The point defect V(Zn) in ordered ZnSiAs₁.₅P₀.₅ (space group No. 5) was studied in ML-DD-RSH-CAM (remark: further charges may be stable), where its donor level (1+/0) above E_v equals 0.2 eV. The point defect Nᵢ in lithium barium rhenium nitride LiBa₂ReN₄ (space group No. 11) was studied in ML-r²SCAN with HSE06 band edges (remark: further charges may be stable), where its donor level (1+/0) above E_v equals 1.3 eV. The point defect Hᵢ in FeSi₄As₄ (space group No. 1) was studied in ML-DD-RSH-CAM (remark: further charges may be stable), where its donor level (1+/0) above E_v equals 1.3 eV. Within ML-DD-RSH-CAM, P on Ge's site in Ag2GeS3 (space group Cmc21) (remark: further charges may be stable) is found to have a donor level (1+/0) above E_v of 1.3 eV. The point defect V(F) in RbSiNH₄F₁₄ (space group No. 82) was studied in ML-DD-RSH-CAM (remark: further charges may be stable), where its donor level (1+/0) above E_v equals 6.2 eV. Within ML-DFT-HSE06, Br on Se's site in GeSe2 (space group I-42d) (remark: further charges may be stable) is found to have a donor level (1+/0) above E_v of 1.4 eV. N on Si's site in Be2GeSiP4 (space group I-4) was studied in ML-DD-RSH-CAM (remark: further charges may be stable), where its donor level (1+/0) above E_v equals 0.8 eV. The point defect Ti(Sn) in tin titanium oxide SnTiO₄ (space group No. 65) was studied in ML-DD-RSH-CAM (remark: further charges may be stable), where its donor level (1+/0) above E_v equals 0.9 eV. S on Si's site in Si (space group Fd-3m) was studied in ML-DD-RSH-CAM (remark: further charges may be stable), where its donor level (1+/0) above E_v equals 0.8 eV. Within ML-r²SCAN+rVV10 with HSE06 band edges, Sn on Cu's site in Cu2CoSnS4 (space group I-42m) (remark: further charges may be stable) is found to have a donor level (1+/0) above E_v of 1.3 eV. O vacancy in ZrTiO4 (space group P42/mnm) was studied in ML-DFT-HSE06 (remark: further charges may be stable), where its donor level (1+/0) above E_v equals 3.7 eV. Within ML-r²SCAN with HSE06 band edges, the point defect F(Te) in Nb₃Sb₂Te₅ (space group No. 217) (remark: further charges may be stable) is found to have a donor level (1+/0) above E_v of 0.7 eV. O vacancy in CaGaB3O7 (space group Cmme) was studied in ML-DD-RSH-CAM (remark: further charges may be stable), where its donor level (1+/0) above E_v equals 5.2 eV. The point defect Hᵢ in strontium bismuth vanadium oxide Sr₂BiV₃O₁₁ (space group No. 2) was studied in ML-DFT-HSE06 (remark: further charges may be stable), where its donor level (1+/0) above E_v equals 2.5 eV. Within ML-r²SCAN with HSE06 band edges, the point defect Nb(Sn) in barium tin oxide Ba₄Sn₃O₁₀ (space group No. 139) (remark: further charges may be stable) is found to have a donor level (1+/0) above E_v of 3.1 eV. The point defect H(O) in Zn₂AlO₂N (space group No. 36) was studied in ML-DFT-HSE06 (remark: further charges may be stable), where its donor level (1+/0) above E_v equals 3.0 eV. Within ML-DFT-HSE06, the point defect V(O) in hafnium magnesium lead oxide Hf₄Mg₃PbO₁₃ (space group No. 154) (remark: further charges may be stable) is found to have a donor level (1+/0) above E_v of 2.3 eV. C on As's site in TmCuZnAs2 (space group P3m1) was studied in ML-r²SCAN with HSE06 band edges (remark: further charges may be stable; 4f levels left out), where its donor level (1+/0) above E_v equals 0.0 eV. Within ML-r²SCAN with HSE06 band edges, the point defect Ca(Mg) in magnesium molybdenum nitride MgMoN₂ (space group No. 194) (remark: further charges may be stable) is found to have a donor level (1+/0) above E_v of 0.0 eV. The point defect Ti(Ni) in intermetallic Ti₂Ni₂InBi (space group No. 122) was studied in ML-r²SCAN+rVV10 with HSE06 band edges (remark: further charges may be stable), where its donor level (1+/0) above E_v equals 0.3 eV. The point defect Si(Ga) in Ga₂S₃ (digallium trisulfide) (space group No. 9) was studied in ML-r²SCAN with HSE06 band edges (remark: further charges may be stable), where its donor level (1+/0) above E_v equals 2.3 eV. Within ML-r²SCAN+rVV10 with HSE06 band edges, the point defect Tb(Cd) in cadmium strontium selenide CdSrSe₂ (space group No. 31) (remark: further charges may be stable; 4f levels left out) is found to have a donor level (1+/0) above E_v of 2.2 eV. The point defect Zr(Lu) in Lu₂SiO₅ (lutetium orthosilicate) (space group No. 15) was studied in ML-DFT-HSE06 (remark: further charges may be stable), where its donor level (1+/0) above E_v equals 5.4 eV. Within ML-r²SCAN with HSE06 band edges, the point defect Scᵢ in Sc₂O₃ (scandium(III) oxide) (space group No. 60) (remark: further charges may be stable) is found to have a donor level (1+/0) above E_v of 5.2 eV. Within ML-DFT-HSE06, the point defect V(As) in ordered In₀.₇₅Ga₀.₂₅As (space group No. 215) (remark: further charges may be stable) is found to have a donor level (1+/0) above E_v of 0.6 eV. The point defect Sc(Si) in ScSiTe₃ (space group No. 148) was studied in ML-DD-RSH-CAM (remark: further charges may be stable), where its donor level (1+/0) above E_v equals 0.4 eV. The point defect S(O) in calcium tungsten oxide Ca₃W₂O₉ (space group No. 167) was studied in ML-r²SCAN with HSE06 band edges (remark: further charges may be stable), where its donor level (1+/0) above E_v equals 1.8 eV. Within ML-DD-RSH-CAM, the point defect Sb(Sr) in strontium yttrium gallium oxide Sr₆Y₂Ga₄O₁₅ (space group No. 5) (remark: further charges may be stable) is found to have a donor level (1+/0) above E_v of 5.1 eV. Within ML-r²SCAN+rVV10 with HSE06 band edges, the point defect V(As) in strontium calcium aluminum arsenide Sr₂CaAl₂As₄ (space group No. 12) (remark: further charges may be stable) is found to have a donor level (1+/0) above E_v of 0.9 eV. The point defect Cl(O) in BaWO₄ (barium tungsten oxide) (space group No. 88) was studied in ML-DFT-HSE06 (remark: further charges may be stable), where its donor level (1+/0) above E_v equals 4.0 eV. The point defect F(S) in Sc₂Be₂C₂S (space group No. 166) was studied in ML-r²SCAN+rVV10 with HSE06 band edges (remark: further charges may be stable), where its donor level (1+/0) above E_v equals 0.9 eV. The point defect Ir(O) in 2H-silver aluminium oxide was studied in ML-DFT-HSE06 (remark: further charges may be stable), where its donor level (1+/0) above E_v equals 0.9 eV.